Surrogate-model predictions

Pnma Co2Si(100) on P63/mmc Be(10-10) / surrogate r2SCAN+rVV10 / work of separation: 5.1 J m-2
Y2BiO2(103) [I4/mmm]/Ti2N(210) [P42/mnm] / surrogate r2SCAN+rVV10 / work of separation: 2.24 J m-2
Ag(111) [Fm-3m]/LiPd(10-10) [P-6m2] / surrogate r2SCAN+rVV10 / work of separation: 2.45 J m-2
VFeSb(100) [F-43m]/MgAl2O4(100) [Fd-3m] / surrogate r2SCAN+rVV10 / work of separation: 1.94 J m-2
TaNi3(010) [Pmmn]/GaS(0001) [P63/mmc] / surrogate r2SCAN+rVV10 (remark: this method failed a lab check: work of separation) / work of separation: 1.67 J m-2
Cu2S(101) [P43212]/CaMg2Sb2(0001) [P-3m1] / surrogate r2SCAN+rVV10 / work of separation: 0.69 J m-2
Fm-3m TiN(100) on I4/mmm NbPd3(001) / surrogate r2SCAN+rVV10 / work of separation: 2.7 J m-2
Pm-3m LaSn3(111) on Im-3m Mo(111) / surrogate r2SCAN+rVV10 / work of separation: 2.82 J m-2
Co(0001) on Ni2Si(210) (Co2Si structure) / surrogate r2SCAN+rVV10 (remark: this method has passed no lab check, and failed one on pairs that react) / work of separation: 4.42 J m-2
Co(0001) on B-ended MoB2(0001) (rhombohedral MoB2 structure) / surrogate r2SCAN+rVV10 (remark: this method has passed no lab check, and failed one on pairs that react) / work of separation: 4.58 J m-2
Zr(10-11) [P63/mmc]/Dy2O2Te(102) [I4/mmm] / surrogate r2SCAN+rVV10 (remark: this method failed a lab check: work of separation) / work of separation: 2.19 J m-2
P63mc Ru7B3(0001) on Fm-3m PtIn2(111) / surrogate r2SCAN+rVV10 / work of separation: 2.75 J m-2
LiGa(100) [Fd-3m]/MnPt(001) [P4/mmm] / surrogate r2SCAN+rVV10 / work of separation: 2.85 J m-2
CoGa(111) [Pm-3m]/LaBi(100) [Fm-3m] / surrogate r2SCAN+rVV10 / work of separation: 2.18 J m-2
TaSi2(10-10) [P6422]/NbSi2(10-10) [P6222] / surrogate r2SCAN+rVV10 / work of separation: 4.64 J m-2
Ru5Si3(010) [Pbam]/YGe3(001) [Cmcm] / surrogate r2SCAN+rVV10 / work of separation: 3.05 J m-2
R32 Ni3S2(10-11) on F-43m InP(110) / surrogate r2SCAN+rVV10 (remark: this method failed a lab check: work of separation) / work of separation: 1.1 J m-2
CuPd(110) bonded to N-terminated Ti3AlN(001) / surrogate r2SCAN+rVV10 (remark: this method has passed no lab check, and failed one on pairs that react) / work of separation: 3.25 J m-2
LaNi2(100) [Fd-3m]/Y2C3(100) [I-43d] / surrogate r2SCAN+rVV10 / work of separation: 2.33 J m-2
HfB12(110) [Fm-3m]/NdAlO3(10-14) [R-3c] / surrogate r2SCAN+rVV10 (remark: this method failed a lab check: work of separation) / work of separation: 2.66 J m-2
TiRu(100) [Pm-3m]/CaO(100) [Fm-3m] / surrogate r2SCAN+rVV10 (remark: this method failed a lab check: work of separation) / work of separation: 1.33 J m-2
TaN(10-10) [P-6m2]/TlI(010) [Cmcm] / surrogate r2SCAN+rVV10 (remark: this method failed a lab check: work of separation) / work of separation: 0.42 J m-2
SrHg(111) [Pm-3m]/La(0001) [P63/mmc] / surrogate r2SCAN+rVV10 / work of separation: 1.5 J m-2
Cu3Au(111) [Pm-3m]/NiMnSb(111) [F-43m] / surrogate r2SCAN+rVV10 / work of separation: 2.8 J m-2
ZnCN2(110) [I-42d]/NdCuS2(001) [P21/c] / surrogate r2SCAN+rVV10 / work of separation: 0.67 J m-2
TaB2(10-11) [P6/mmm]/RbO(011) [Immm] / surrogate r2SCAN+rVV10 (remark: this method failed a lab check: work of separation) / work of separation: 0.49 J m-2
Mg(10-11) [P63/mmc]/KPrO2(10-14) [R-3m] / surrogate r2SCAN+rVV10 (remark: this method failed a lab check: work of separation) / work of separation: 0.54 J m-2
TiAl(101) on KBr(001) (rock salt structure) / surrogate r2SCAN+rVV10 (remark: this method failed a lab check: a work of adhesion's change between two substrates) / work of separation: 0.49 J m-2
HfSe3(001) [P21/m]/GdAlO3(001) [Pnma] / surrogate r2SCAN+rVV10 / work of separation: 0.56 J m-2
TiSi2(010) [Fddd]/Lu(10-10) [P63/mmc] / surrogate r2SCAN+rVV10 / work of separation: 3.22 J m-2
P21212 Pd7Se4(110) on Im-3m Na(110) / surrogate r2SCAN+rVV10 / work of separation: 1.74 J m-2
Cu3Sn(100) [Pmmn]/HoTl(111) [Pm-3m] / surrogate r2SCAN+rVV10 / work of separation: 2.01 J m-2